Surrogate-model predictions

With estimated DFT-HSE06, we obtain for the (P_Hf + V_Hf) complex in baddeleyite-type HfO₂ (remark: shallow levels aren't counted) a donor level (+1/0) above Ev of 1.57 eV.